Estimated by a model fitted to DFT

| crystal | system | theory | remark | result |
|---|---|---|---|---|
| monoclinic HfO2 | Cu_Hf substitutional defect and a single C atom replacing O side by side | ML-HSE06 | shallow levels aren't counted | +5/+4 ionization level above the VBM 1.16 eV |
| rock-salt MgO | Ge-on-Mg substitution with an extra Fe atom between lattice sites as its nearest neighbour | estimated HSE06 | - | charge-neutral pair binding energy 0.86 eV |